Estimates for ideal, clean interfaces

{"formula": "P-3m1 Zr5Te6(10-10) on Fm-3m Co2FeAl(111)", "xc": "ML-predicted r2SCAN+rVV10", "work of separation per unit area [J m-2]": 3.2}